Properties predicted by machine learning for possibly hypothetical materials (not first-principles results):

ML-r²SCAN run on Pt₅Rh [P3̄m1] finished: modulus of elasticity in shear = 73 GPa
ML-r2SCAN+rVV10 with HSE06 band edges run on OsSb₂ (010)/Ge (110) heterojunction finished: ΔEv (film relative to the substrate) = -1.0 eV
ML-r2SCAN+rVV10 with HSE06 band edges run on MnPt (110) on an AlN (101̄0) substrate, coincidence cell 2 (remark: this method failed a lab check) finished: n-type barrier height = 3.2 eV
ML-r2SCAN with HSE06 band edges run on ZrCr₂/InAlAs₂ (110) (remark: this method failed a lab check) finished: n-type barrier height = 0.4 eV
ML-r²SCAN run on HfInN₅SiZr [P1̄] finished: conduction-band effective mass = 0.7 mₑ
ML-r²SCAN run on Gd₃Si₅/CdZnTe₂ (110) finished: interfacial energy = 0.0 J/m²
an ML model of a dielectric-dependent hybrid with spin–orbit coupling run on BaTi₀.₇₅Sn₀.₂₅O₃/Pb₀.₅Ba₀.₅SnO₃ heterojunction (substrate: AgNbO₃(001)) (remark: this method failed a lab check) finished: ΔEc (second layer relative to the first layer) = -0.2 eV
an ML model of the study of adsorption in HSE06 (starting from r2SCAN's structures) run on (0001) HfIr₂Y surface [R3̄m] finished: E_ads(H) from HSE06 = -0.8 eV
ML-r2SCAN+rVV10 run on As₄BaLi₃YZn [Fddd], absolute temperature 300 K finished: lattice thermal conductivity κl in the absence of isotopic disorder = 2.3 W/mK
ML-HSE06 with spin–orbit coupling run on InAs/In₀.₆₈₇₅Al₀.₁₂₅Ga₀.₁₈₇₅As heterojunction (substrate: InP(001)) (remark: this method failed a lab check) finished: ΔEv (first layer relative to the second layer) = 0.2 eV
an ML model of a learned potential run on melt-quenched amorphous Zn₀.₆₂Sc₀.₃₈Ox finished: density (d) = 4.1 g/cm^3
ML-r²SCAN run on CrPd4PtP [Pm], (010) surface finished: electron work function = 4.8 eV
ML-r2SCAN and r2SCAN+rVV10 run on Na2LiBi [P-4] finished: static relative permittivity = 17
ML-r2SCAN with HSE06's shift run on melt-quenched amorphous silicon yttrium aluminum oxynitride (Si₀.₅₁Y₀.₃Al₀.₁₉O₁.₃₈₈N₀.₂₄₅) (remark: a learned potential made the glass; this method failed a lab check) finished: estimated optical band gap (Tauc) = 5.4 eV
ML-r2SCAN on a learned potential's paths run on MgPt₂Sc [Amm2], migration of the Pt vacancy, path: the easiest finished: barrier height for migration = 1.3 eV
ML-r2SCAN+rVV10 run on (010) LiScSe₅U surface [Cmcm], from the bulk band edges finished: IP = 5.7 eV